Estimates for ideal, clean interfaces

With ML-r2SCAN+rVV10, we obtain for the cadmium (0001)/S-terminated Ti₂SC (0001) interface (remark: this method has passed no lab check, and failed one on pairs that react) a reversible work per unit area to separate the interface into two free surfaces of 1.2 J m⁻². With ML-r2SCAN+rVV10, we obtain for a film of tetragonal Ta₃B₂ (111) on hexagonal cadmium (101̄0) a work per unit area to separate the interface into two free surfaces of 2.6 J m⁻². Calculations on Fd-3m ScNi2(110) on P63/mmc Zr(0001) with ML-r2SCAN+rVV10 yield a work per unit area to separate the interface into two free surfaces of 4.2 J m⁻². Calculations on a film of tetragonal Si₃Ge (112) [diamond structure (110)] on orthorhombic perovskite yttrium scandate (001) with ML-r2SCAN+rVV10 yield a work per unit area to separate the interface into two free surfaces of 2 J m⁻². Calculations on a film of hexagonal thulium (0001) on B2 LiTl (100) with ML-r2SCAN+rVV10 yield a work per unit area to separate the interface into two free surfaces of 2 J m⁻². With ML-r2SCAN+rVV10, we obtain for I-42d ZnCN2(110) on Ibam Ba2ZnAs2(110) a work per unit area to separate the interface into two free surfaces of 0.7 J m⁻². Calculations on the iron (110)/cobalt disilicide (110) interface with ML-r2SCAN+rVV10 (remark: this method has passed no lab check, and failed one on pairs that react) yield a reversible work per unit area to separate the interface into two free surfaces of 4 J m⁻². Calculations on a film of rutile-type iridium oxide (110) on tetragonal dimolybdenum boride (101) with ML-r2SCAN+rVV10 yield a work per unit area to separate the interface into two free surfaces of 3.9 J m⁻². With ML-r2SCAN+rVV10, we obtain for a film of tetragonal Ta₂Ni (211) on cubic AuZn (110) a work per unit area to separate the interface into two free surfaces of 3.6 J m⁻². With ML-r2SCAN+rVV10, we obtain for Pm-3m TiRe(111) on C2/m Hf2Te(001) a work per unit area to separate the interface into two free surfaces of 2.6 J m⁻². Calculations on a film of cubic yttrium hexaboride (110) on tetragonal tin dioxide (100) with ML-r2SCAN+rVV10 (remark: this method failed a lab check: work of separation) yield a work per unit area to separate the interface into two free surfaces of 2.3 J m⁻². With ML-r2SCAN+rVV10, we obtain for a film of cubic potassium oxide (110) on tetragonal Cu₂HgGeS₄ (110) a work per unit area to separate the interface into two free surfaces of 1.2 J m⁻². With ML-r2SCAN+rVV10, we obtain for a film of C-type lutetium pyrosilicate (110) on cubic ScNiBi (100) a work per unit area to separate the interface into two free surfaces of 1.1 J m⁻². Calculations on a film of orthorhombic Nb₃B₄ (001) on orthorhombic Pt₂Ge₃ (001) with ML-r2SCAN+rVV10 yield a work per unit area to separate the interface into two free surfaces of 3.5 J m⁻². Calculations on a film of face-centered cubic palladium (100) on cubic ruthenium aluminide (110) with ML-r2SCAN+rVV10 yield a work per unit area to separate the interface into two free surfaces of 4.3 J m⁻². With ML-r2SCAN+rVV10, we obtain for a film of NaCl-type potassium iodide (110) on tetragonal cadmium silicon arsenide (110) a work per unit area to separate the interface into two free surfaces of 0.3 J m⁻². Calculations on a film of cubic Sr₃SnO (100) on monoclinic Pd₇Se₂ (101̄) with ML-r2SCAN+rVV10 yield a work per unit area to separate the interface into two free surfaces of 2.4 J m⁻². Calculations on Pmmn Cu3Al(100) on Fm-3m PtSn2(111) with ML-r2SCAN+rVV10 yield a work per unit area to separate the interface into two free surfaces of 1.7 J m⁻². With ML-r2SCAN+rVV10, we obtain for P-31m Ta2N(0001) on I4/mcm CoSn2(110) a work per unit area to separate the interface into two free surfaces of 3.9 J m⁻². Calculations on a film of B2 YbIn (110) on orthorhombic Bi₂TeO₆ (010) with ML-r2SCAN+rVV10 (remark: this method failed a lab check: work of separation) yield a work per unit area to separate the interface into two free surfaces of 3.2 J m⁻². With ML-r2SCAN+rVV10, we obtain for C2/c Cu6Sn5(100) on I-42d CuInSe2(110) (remark: this method failed a lab check: work of separation) a work per unit area to separate the interface into two free surfaces of 0.9 J m⁻². With ML-r2SCAN+rVV10, we obtain for the Al₃Sc (111)/titanium carbide (110) interface (remark: this method has passed no lab check, and failed one on pairs that react) a reversible work per unit area to separate the interface into two free surfaces of 4 J m⁻². Calculations on P4/mmm MnGa(001) on Pmmn Ag3Sn(100) with ML-r2SCAN+rVV10 yield a work per unit area to separate the interface into two free surfaces of 2.5 J m⁻². Calculations on a film of face-centered cubic rhodium (100) on rhombohedral potassium bromate (112̄0) with ML-r2SCAN+rVV10 (remark: this method failed a lab check: work of separation) yield a work per unit area to separate the interface into two free surfaces of 1.3 J m⁻².